* BiS5Sc4Se6Ta2 [Fm-3m, No. 225]: ML-r²SCAN+rVV10 transverse contraction ratio 0.309
* Co2PdSc4 [R-3m, No. 166]: ML-r²SCAN transverse contraction ratio 0.295
* Se8Ti4Y [R-3m, No. 166]: ML-r²SCAN transverse contraction ratio 0.215
* AlBiSSe2 [P6_1, No. 169]: ML-r²SCAN+rVV10 transverse contraction ratio 0.257
* CrYZn [P-62m, No. 189]: ML-r²SCAN transverse contraction ratio 0.258
* LuTi2Ir6Au2 [Cm]: ML-r²SCAN transverse contraction ratio 0.316
* As8Be7F56Zn [I-42m, No. 121]: ML-r²SCAN transverse contraction ratio 0.287
* Ni2PSi [Pmc2_1, No. 26]: ML-r²SCAN transverse contraction ratio 0.305
* Np2PtSi [Amm2, No. 38]: ML-r²SCAN transverse contraction ratio 0.321
* AlIn8Mg2 [P4/mmm, No. 123]: ML-r²SCAN transverse contraction ratio 0.419
* Ba3Ir7In2 [I-4c2]: ML-r²SCAN transverse contraction ratio 0.339
* O12Sc7 [R-3, No. 148]: ML-r²SCAN transverse contraction ratio 0.354
* Sr5Ca3S8 [R-3m]: ML-r²SCAN+rVV10 transverse contraction ratio 0.224
* Rh2Ti3 [R-3, No. 148]: ML-r²SCAN transverse contraction ratio 0.362
* B2Co2MnMo [P2_1/m, No. 11]: ML-r²SCAN transverse contraction ratio 0.244
* Au4Lu [I4/m, No. 87]: ML-r²SCAN transverse contraction ratio 0.375
* B3S [P-6m2, No. 187]: ML-r²SCAN transverse contraction ratio 0.175
* F6NaV [R-3m, No. 166]: ML-r²SCAN transverse contraction ratio 0.313
* AsLa6P2S3 [C2/m, No. 12]: ML-r²SCAN+rVV10 transverse contraction ratio 0.258
* Na3Se4Ta [P-43m, No. 215]: ML-r²SCAN transverse contraction ratio 0.386
* GeRe [P6/mmm, No. 191]: ML-r²SCAN transverse contraction ratio 0.289
* AlCa7La2 [P-4m2, No. 115]: ML-r²SCAN transverse contraction ratio 0.261
* Bi3Br2LiO4 [Amm2, No. 38]: ML-r²SCAN+rVV10 transverse contraction ratio 0.278
* Ag2B [I4/mcm]: ML-r²SCAN transverse contraction ratio 0.357